# Approximate values from a learned model for real and hypothetical materials (not calculations)

We ran ML-r2SCAN on ScTiBiAs in P-6m2, hexagonal and found that its ΔEf is -0.91 eV/atom.
We ran ML-r2SCAN on RbGd(SO4)2 in P2/c and found that its ΔEf is -2.26 eV/atom.
When TlPdRhF6 in P312, trigonal is calculated with ML-r2SCAN, the ΔEf is -1.72 eV/atom.
When Zn3HgSe3S in P-1 is calculated with ML-r2SCAN, the ΔEf is -0.70 eV/atom.
We ran ML-r2SCAN on Nb2Ru2In in Cmcm and found that its ΔEf is -0.24 eV/atom.
We ran ML-BEEF-vdW on K3Rb3U4PaMnO18 in P-1, triclinic and found that its ΔEf is -2.84 eV/atom.
When Rb5GdNpSc3S10 in C2 is calculated with ML-r2SCAN+rVV10, the ΔEf is -2.02 eV/atom.
When zinc arsenate in C2/c, monoclinic is calculated with ML-r2SCAN, the ΔEf is -1.52 eV/atom.
When La2Cu3Ga in Fmmm, orthorhombic is calculated with ML-r2SCAN, the ΔEf is -0.31 eV/atom.
When LaNi6Al4 in P-6m2, hexagonal is calculated with ML-r2SCAN, the ΔEf is -0.52 eV/atom.
We ran ML-r2SCAN on Ca2MgO3Al4 in P-4m2, tetragonal and found that its ΔEf is -1.73 eV/atom.
We ran ML-r2SCAN on LaCu2SiP in I4mm, tetragonal and found that its ΔEf is -0.75 eV/atom.
When lanthanum(III) tungstate in R-3c, rhombohedral is calculated with ML-r2SCAN, the ΔEf is -2.80 eV/atom.
When Ba6BiO4 in Cmcm, orthorhombic is calculated with ML-r2SCAN+rVV10, the ΔEf is -2.33 eV/atom.
We ran ML-r2SCAN on KErBe6Cu6Ge3O17 in P-1, triclinic and found that its ΔEf is -2.01 eV/atom.
We ran ML-r2SCAN+D4 on Sc8CS4 in R-3m, rhombohedral and found that its ΔEf is -1.44 eV/atom.